Bi4 Y5 (Pnma) by ML-r²SCAN => K_0 58 GPa
non-crystalline Hf35.9B5.4O16.4N42.3 by ML-r²SCAN (remark: a learned potential made the glass) => static dielectric constant 24.3
Y2TeS2 (Pmm2), temperature: 300 by ML-r²SCAN => isotopically pure average lattice thermal conductivity at 300 K (r2SCAN, BTE) 3.8 W m⁻¹ K⁻¹
AuAg2 (Fm-3m), Ag and Au on each other's sites, charge: 0 by ML-r²SCAN => antisite pair formation energy (nearby sites) 0.13 eV
Fe17GaMg24 (Imm2) by ML-HSE06 => predicted electronic band gap 0.00 eV
Al3 Ga3 Mn4 Ni1 Ru1 Sc4 (P4/mmm) by ML-r²SCAN => K_0 99 GPa
junction between LaAlxY1−xO3 (x = 0.5) and PbTiO3, (001) orientation, at the in-plane lattice constant of BaTiO3 by an ML model of a dielectric-dependent hybrid + SOC (remark: this method failed a lab check) => conduction band discontinuity ΔE_c (positive if higher in PbTiO3) -3.18 eV
TaNi2/GaP (110) interface by ML-r2SCAN with HSE06 band edges (remark: this method failed a lab check) => n-type SBH 1.19 eV
Fe3 Ga1 Ti2 (P-3m1) by ML-r²SCAN => predicted electronic band gap 0.00 eV
I4 La1 Rb1 (C2/c), (510) face by ML-r2SCAN+rVV10 => specific surface energy 0.18 J m⁻²
Ca1 Pd1 Sn1 (Pnma), (101) face by ML-BEEF-vdW, on RPBE's structures => BEEF-vdW hydrogen adsorption energy E_ads -0.23 eV
SrGe/H-terminated diamond (100) interface by ML-r²SCAN => specific interface energy γ_i 0.71 J m⁻²
At1 Fr3 O1 (P63/mmc), (0001) face, from the bulk band edges by ML-r2SCAN+rVV10 => valence band maximum below the vacuum level 3.23 eV
1L SnSe/Ta (110) by ML-r2SCAN+rVV10 => unrelaxed work of separation W_sep 4.30 J m⁻²
N2 V1 Zn1 (Fm-3m), single Zn ↔ V site swap, charge: 0 by ML-r²SCAN => antisite pair formation energy (nearby sites) 0.78 eV
Fe15 Ga1 Zn4 (P4/mmm) by ML-r²SCAN => unscreened plasma frequency 4.66 eV